Read every value below as a machine-learned estimate of what the stated method would give, not as a calculation or measurement. Some random noise has been added.

The table lists the ML-estimated r2SCAN relaxed separation work for an overlayer of Tl(0001) on scheelite-type BaWO4(001) with Cl impurities at 1.0e15 cm⁻² at the buried interface (remark: not checked against measurements) as 0.1 J/m².
Property: relaxed film-substrate work of separation; system: an overlayer of Co(0001) on Li3PO4(110) (lithiophosphate structure) with 0.69 ML of H at the buried interface (remark: not checked against measurements); ML-estimated r2SCAN value: 0.0 J/m².
The ML-estimated r2SCAN+rVV10 functional places the film-substrate work of separation (including relaxation, with the impurity remaining on the surface where it is more stable) for Pd(111) on In2O3(11-20) (corundum structure) with C at a coverage of 0.21 ML trapped beneath the film (remark: this method failed a lab check: a work of adhesion's change between two substrates) at 1.6 J/m².
At the ML-estimated r2SCAN+rVV10 level, the impurity-modified work of separation for Mo(110) on BaO-ended cubic perovskite-type BaTiO3(001) with an amount of C equivalent to 0.33 ML between them (remark: this method failed a lab check: a work of adhesion's change between two substrates) is 1.03 J/m².
The table lists the ML-estimated r2SCAN+rVV10 relaxed adhesion energy (work per area to split the interface, minimized over which surface keeps the impurity) for monoclinic tungsten trioxide-type WO3(001) covered first with B at a coverage of 0.87 ML and then with Au(111) (remark: this method failed a lab check: a work of adhesion's change between two substrates) as about 0.81 J/m².
In the ML-estimated r2SCAN description of a layer of La(111) on a substrate of B-ended ZrB2(0001) (aluminium diboride structure) with F impurities at 5.1e14 cm⁻² sandwiched between them (remark: not checked against measurements), the work of separation after relaxation is 3.4 J/m2.
The entry for the Re(0001)/Si3N4(0001) (β-silicon nitride structure) stack with a sheet density of 1.0e15 B atoms per cm² between the layers (remark: this method failed its lab check) records the ML-estimated r2SCAN+rVV10 relaxed work of adhesion as 3.3 J/m2.
We report the ML-estimated r2SCAN film-substrate work of separation (including relaxation, with the impurity remaining on the surface where it is more stable) for Rh(111) on monazite-type LaPO4(010) with 1.2e15 atoms/cm² of C trapped beneath the film (remark: not checked against measurements) as about 0.0 J/m2.
Evaluating the work of adhesion (energy per area to part the interface into relaxed surfaces, leaving the impurity where the energy is lower) for W(110)/β-gallia-type Ga2O3(100) with Cl at 4.3 atoms per nm² between film and substrate (remark: not checked against measurements) with ML-estimated r2SCAN gives 0.0 J/m².
This section concerns a layer of Cr(110) on a substrate of SiO2(101) (α-cristobalite structure) with an amount of H equivalent to 0.55 ML sandwiched between them (remark: not checked against measurements), whose relaxed separation work (lower of the values for leaving the impurity on the film or on the substrate) in ML-estimated r2SCAN is about 0.1 J/m².
With exchange and correlation described by ML-estimated r2SCAN+rVV10, the relaxed separation energy per unit area for the Pt(001)/TiSi2(001) (C54 structure) interface with 0.60 ML of P (remark: this method has passed no lab check, and failed one on pairs that react) is 2.5 J/m2.
For a film of TiAl(101) on Pd-ended PdCoO2(0001) (delafossite structure) with 8.8e14 Cl atoms per square centimetre at the interface (remark: this method has passed no lab check, and failed one on pairs that react), the ML-estimated r2SCAN+rVV10 relaxed adhesion energy (work per area to split the interface, minimized over which surface keeps the impurity) is 1.37 J/m².
Our ML-estimated r2SCAN+rVV10 estimate of the work of separation for a layer of Pt3Sn(111) on a substrate of CaF2(111) (fluorite structure) with 1.0e15 O atoms per square centimetre sandwiched between them (remark: this method failed a lab check: a work of adhesion's change between two substrates) is about 0.5 J/m2.
For the Sb(0001)/Ta-ended Ta2N(0001) (ε-Fe2N structure) boundary decorated with P at an areal density of 6.9 nm^-2 (remark: this method has passed no lab check, and failed one on pairs that react), the work of separation after relaxation at the ML-estimated r2SCAN+rVV10 level of theory is 0.7 J/m².
Our ML-estimated r2SCAN estimate of the relaxed separation energy per unit area for a film of Au(111) on zircon-type YVO4(100) with 0.33 ML of Cl at the interface (remark: not checked against measurements) is 0.1 J/m².
